Surrogate-model predictions

An iron interstitial beside a silver atom occupying a silicon site in diamond cubic Si (Fd-3m) was studied in ML-HSE06, where its pair binding energy at total charge +1 equals 0.87 eV.
Within ML-estimated HSE06, an O_N substitution paired with a K atom at an interstitial site in orthorhombic Si2N2O is found to have a binding energy, neutral complex from neutral partners of 3.51 eV.
Ca on In's site next to Hf on In's site in bixbyite In2O3 was studied in ML-HSE06, where its binding energy (positive if they attract) (Fermi level at the host's own trapped hole's level) equals 0.01 eV.
The Be_Ge-Zn_Ge pair in quartz-type GeO2 was studied in ML-predicted HSE06, where its binding energy (attraction positive) for Be_Ge(0) + Zn_Ge(0) → Be_Ge–Zn_Ge(0) equals 1.75 eV.
The Cl_Si-V_Si complex in 4H-SiC was studied in surrogate HSE06, where its energy released by the reaction Cl_Si(-1) + v_Si(-2) → Cl_Si–v_Si(-3) equals 1.93 eV.
C on O's site next to Hf on Sn's site in rutile SnO2 was studied in surrogate HSE06, where its binding energy (positive if they attract) (C_O(+6) + Hf_Sn(0) → C_O–Hf_Sn(+6)) equals 0.47 eV.
A complex of C at a N site and Mg in place of one Si atom in beta-Si3N4 (P63/m) was studied in surrogate HSE06, where its energy released by the reaction C_N(+1) + Mg_Si(-1) → C_N–Mg_Si(0) equals 1.28 eV.
A nearest-neighbor pair of a lithium atom occupying a silicon site and a calcium atom occupying a silicon site in α-quartz SiO2 (P3221) was studied in estimated HSE06, where its binding energy of the neutral pair equals 4.09 eV.
Within ML-estimated HSE06, a complex of hafnium in place of one aluminum atom and manganese in place of one aluminum atom in theta-Al2O3 is found to have a binding energy in the neutral charge state of 3.22 eV.
Be on Hf's site next to interstitial Cu in monoclinic HfO2 was studied in ML-HSE06, where its neutral binding energy equals 7.19 eV.
F on Te's site next to interstitial Fe in zinc-blende CdTe was studied in ML-estimated HSE06, where its binding energy (positive if they attract) (Fermi level at mid-gap) equals 0.17 eV.
Within ML-predicted HSE06, the Sn-on-Al substitution next to Si at a site normally held by Al in wurtzite AlN (P63mc) is found to have a Fermi-level-dependent binding energy at mid-gap of -0.5 eV.
Within estimated HSE06, interstitial C next to interstitial Li in monoclinic Ga2O3 is found to have a charge-conserving binding energy for C_i(+1) + Li_i(+1) → C_i–Li_i(+2) of -0.24 eV.
Within surrogate HSE06, B on Ge's site next to F on Si's site in SiGe, ordered as zinc blende (the real alloy is random) is found to have a binding energy (positive if they attract) (between neutral defects) of 1.37 eV.
Within ML-estimated HSE06, an extra H atom between lattice sites and a single Y atom replacing Ga on neighbouring sites in wurtzite GaN is found to have a binding energy (attraction positive) for Y_Ga(0) + H_i(-1) → Y_Ga–H_i(-1) of 0.55 eV.
Within ML-estimated HSE06, a pair made of substitutional Al and a vanadium interstitial in cubic diamond (C) is found to have a pair binding energy (Al_C⁻ + vanadiumᵢ⁰ ⇌ (Al_C-vanadiumᵢ)⁻, positive if bound) of 1.13 eV.
Within ML-predicted HSE06, the Fe_Zr-Si_Zr pair in monoclinic ZrO2 is found to have a binding energy with pair and constituents neutral of 0.33 eV.
Within estimated HSE06, the first-neighbour pair formed by the As_Sc substitutional defect and one Fe atom in place of a host Sc atom in bixbyite Sc2O3 is found to have a complex binding energy, As_Sc(+2) + Fe_Sc(+2) → As_Sc–Fe_Sc(+4) of -0.63 eV.
A Cu atom occupying a Zn site paired with Ti substituting for Zn in wurtzite ZnO was studied in ML-predicted HSE06, where its complex binding energy for total charge +2 equals 0.16 eV.
Within surrogate HSE06, a nearest-neighbor pair of nitrogen at an oxygen site and copper replacing a titanium atom in rutile TiO2 (P42/mnm) is found to have a binding energy (positive if they attract) (between neutral defects) of 2.62 eV.
Within ML-estimated HSE06, magnesium substituting for molybdenum paired with tellurium at a sulfur site in 2H-MoS2 is found to have a complex binding energy for total charge -2 of 0.28 eV.
Within ML-HSE06, a complex of an As_Ga substitution and a Cd atom occupying a Ga site in zinc-blende GaP is found to have a complex binding energy with E_F at mid-gap of 0.49 eV.
The Sb_Ge-Fe_i pair in diamond-cubic Ge (Fd-3m) was studied in surrogate HSE06, where its association energy for Sb_Ge(+1) + Fe_i(+1) → Sb_Ge–Fe_i(+2) equals -0.28 eV.
As occupying one Ga site with a single Mg atom replacing Zn as its nearest neighbour in InGaZnO4 (P2/m) (an ordered alloy) was studied in ML-estimated HSE06, where its binding energy (positive if they attract) (Fermi level at mid-gap) equals 0.02 eV.
Ag on La's site next to Lu on La's site in hexagonal La2O3 (P-3m1) was studied in estimated HSE06, where its binding energy of the pair in charge state -3 equals 0.02 eV.
Within ML-predicted HSE06, As replacing an O atom paired with Ga on the Mg site in periclase (MgO) is found to have a binding energy (attraction positive) for As_O(-1) + Ga_Mg(+1) → As_O–Ga_Mg(0) of 1.36 eV.
The Na_Zr-Y_Zr pair in ZrSiO4 (I41/amd) was studied in ML-predicted HSE06, where its binding energy of the pair in charge state -1 equals 0.24 eV.
Within ML-estimated HSE06, a Ge atom occupying a B site paired with Na substituting for B in cubic BN is found to have a defect-pair binding energy for Ge_B(+1) + Na_B(-1) → Ge_B–Na_B(0) of 0.99 eV.
The V_Sb-Cu_i complex in zinc-blende GaSb (F-43m) was studied in ML-predicted HSE06, where its defect-pair binding energy for v_Sb(-1) + Cu_i(+1) + e⁻ → v_Sb–Cu_i(-1) equals 1.14 eV.
Sr on Ca's site next to interstitial Cr in CaF2 (Fm-3m) was studied in ML-predicted HSE06, where its reaction energy gain for Sr_Ca(0) + Cr_i(+1) → Sr_Ca–Cr_i(+1) equals 0.12 eV.
Within ML-HSE06, the Al_Hf-Ba_Hf pair in Hf0.5Zr0.5O2 in hafnia's polar orthorhombic form, with Hf and Zr in alternate (001) planes is found to have a binding energy with pair and constituents neutral of 1.56 eV.
The first-neighbour pair formed by the S_As substitutional defect and P occupying one As site in cubic GaAs was studied in estimated HSE06, where its defect-pair binding energy for P_As(0) + S_As(+1) → P_As–S_As(+1) equals -0.01 eV.